Estimates, from a fitted model

For each compound: ML-estimated band gap energy [eV]; ML-estimated room-temperature thermal conductivity [W/(m K)]; ML-estimated volume per atom V₀ [Å³]; ML-estimated polycrystalline bulk modulus [GPa]
ZrSe1.96S0.04 1.13 5.3 25.0 36
HgBr0.9N0.1I 2.48 0.321 35.5 15
EuCsI3 2.67 0.66 48.5 14
CClP 4.20 4.07 24.2 7.4
In0.6Ga0.4As0.61P0.39 1.19 6.0 24.6 70
Si0.81Sn0.19 0.78 27.7 22.3 80
Ti6Zn6O24H12 3.59 1.88 9.22 100
LaCd3P2.9As0.1 0.74 2.26 23.9 60
ZnCs2Se2 (space group Ibam, #72) 3.50 0.74 36.0 19
Na3PTe2S2 2.12 0.87 26.3 22
NdGeB0.9Fe0.1O5 (space group P21/c, #14) 3.79 2.94 11.79 140
Cu0.68Ag0.3In0.96Al0.04Te2 0.97 1.51 30.5 41
In0.99Ga0.01Sn0.01P0.99 1.39 23.2 25.4 68
BiYSbO4F 2.47 1.41 14.79 90
Ge0.99Sn0.01S 1.58 1.84 20.7 37
AlP2TlSe6 2.20 0.80 26.2 22
Cu2TeS3 1.32 1.80 19.85 51
Mg0.4Ca0.6O 6.93 11.0 11.97 130
Sr2VCoO6 1.14 3.02 11.83 140
Ni5Na2P4O16 4.40 4.10 10.71 100
Al0.96Ga0.04As0.56Sb0.44 (space group F-43m) 1.63 14.7 25.3 66
HgBiSe3O9 3.45 0.85 15.36 36
Na3Tl6As3W2O18 3.39 0.89 16.48 38
GeSe0.28S0.72 (space group Pnma, #62) 1.46 1.50 21.2 38